Machine-learning estimates, not calculations

Q: What does estimated HSE06 give for La on Hf's site next to P on O's site in HfZrO4 [Pc] (an ordered alloy) (remark: shallow levels aren't counted)?
A: The charge transition level (0/-2) below the conduction band minimum is 2.61 eV.